Rough figures, taken from calculations and perturbed at random

approximate DFT-HSE06 predicts that N substituting for O adjacent to In substituting for Hf in baddeleyite-type hafnium(IV) oxide has a pair binding energy (neutral defects, energy released on pairing) of 1.69 eV.
approximate DFT-HSE06 predicts that F substituting for N adjacent to Al substituting for Ga in gallium mononitride has a (0/2+) charge transition level above the VBM of 2.38 eV.
approximate DFT-HSE06 gives an In monovacancy adjacent to a P antisite on the In site in indium monophosphide (remark: P_In–v_In(+1) can rearrange into a lower defect; P_In–v_In can rearrange into a lower defect; v_In can rearrange into a lower defect) a pair binding energy (P_{In}²⁺ + V_{In}⁻ ⇌ (P_{In}–V_{In})⁺, energy released on pairing) of 0.98 eV.
approximate DFT-HSE06 gives N substituting for C adjacent to F substituting for C in 4H-carborundum a pair binding energy (Fermi energy at the conduction band edge, energy released on pairing) of 1.1 eV.
approximate DFT-HSE06 predicts that Ge substituting for Al adjacent to Ge substituting for Al in alpha-aluminum(III) oxide [R3̄c, no. 167] has a pair binding energy (Ge_{Al}⁻ + Ge_{Al}⁻ ⇌ (Ge_{Al}–Ge_{Al})²⁻, energy released on pairing) of -0.39 eV.
approximate DFT-HSE06 gives Ge on Zr's site next to interstitial F in monoclinic ZrO2 [P21/c] (remark: Ge_Zr–F_i can rearrange into a lower defect; the host may rearrange around F_i(0); F_i can rearrange into a lower defect) a pair binding energy (neutral defects, energy released on pairing) of 0.12 eV.
approximate DFT-HSE06 predicts that an O antisite on the N site adjacent to F substituting for O in sinoite (disilicon dinitride oxide) has a pair binding energy (F_{O}⁻ + O_{N}⁻ ⇌ (F_{O}–O_{N})²⁻, energy released on pairing) of 0.16 eV.
approximate DFT-HSE06 gives a Zn monovacancy adjacent to Si substituting for Ga in monoclinic indium gallium zinc oxide [P2/m, no. 10] (an ordered alloy) (remark: the host may rearrange around Si_Ga–v_Zn(+2); a lower state of Si_Ga–v_Zn(+2) may be missing) a (-/2+) charge transition level above the VBM of 0.67 eV.
approximate DFT-HSE06 predicts that Zr substituting for Ga adjacent to C substituting for O in beta-gallium sesquioxide [C2/m, no. 12] has a pair binding energy (C_{O}⁰ + Zr_{Ga}⁺ ⇌ (C_{O}–Zr_{Ga})⁺, energy released on pairing) of -0.31 eV.
approximate DFT-HSE06 predicts that Geᵢ migration in elemental silicon (q=0) has a barrier to long-range migration in three dimensions of 0.64 eV.
approximate DFT-HSE06 gives Ta substituting for Hf adjacent to Ga substituting for Hf in monoclinic hafnium zirconate [Pc, no. 7] (an ordered alloy) a (2-/-) charge transition level above the VBM of 4.54 eV.
approximate DFT-HSE06 gives Mg substituting for Si adjacent to B substituting for Si in α-quartz silicon(IV) oxide [P3₂21, no. 154] a (2-/-) charge transition level above the VBM of 3.49 eV.
approximate DFT-HSE06 gives a Si antisite on the N site adjacent to C substituting for N in β-trisilicon tetranitride a pair binding energy (neutral defects, energy released on pairing) of 3.9 eV.
approximate DFT-HSE06 gives a Se monovacancy adjacent to N substituting for Se in 2H-tungsten(IV) selenide a (0/+) charge transition level above the VBM of 0.08 eV.
approximate DFT-HSE06 gives interstitial H adjacent to a Si monovacancy in tetragonal hafnium(IV) silicate [I4₁/amd, no. 141] (remark: the host may rearrange around v_Si–H_i(0)) a (3-/0) charge transition level above the VBM of 2.6 eV.
approximate DFT-HSE06 gives Si substituting for In adjacent to C substituting for O in bixbyite diindium trioxide [Ia3̄, no. 206] (remark: the host may rearrange around C_O–Si_In(+7); C_O–Si_In(+7) may not be converged; C_O–Si_In(+5) has rearranged away from the named sites; C_O–Si_In(+5) may not be converged) a (5+/7+) charge transition level above the VBM of 1.05 eV.
approximate DFT-HSE06 gives migration of the La_{Al}–V_{Al} pair in aluminium nitride (q=-3) a migration barrier in the (0 0 1) plane of 3.14 eV.
approximate DFT-HSE06 gives an As monovacancy adjacent to C substituting for As in cubic boron monoarsenide (remark: C_As–v_As(0) can rearrange into a lower defect; v_As(+1) can rearrange into a lower defect) a pair binding energy (Fermi energy at the valence band edge, energy released on pairing) of 1.27 eV.
approximate DFT-r2SCAN predicts that Liᵢ migration in diamond-cubic carbon [Fd3̄m, no. 227] (q=+1) has a barrier to long-range migration in three dimensions of 1.65 eV.
approximate DFT-HSE06 predicts that Si on Sc's site next to Zr on Sc's site in cubic Sc2O3 [Ia-3] has a pair binding energy (Fermi energy at the conduction band edge, energy released on pairing) of 0.17 eV.
approximate DFT-HSE06 predicts that Ru migration by the interstitial mechanism in ZnTe [F-43m] (zinc-blende, charge 0, unpaired electrons: 2) (remark: The search reached its limit of time before it had tried every likely hop, so a lower path is likelier than usual) has a barrier to long-range migration in three dimensions of 0.73 eV.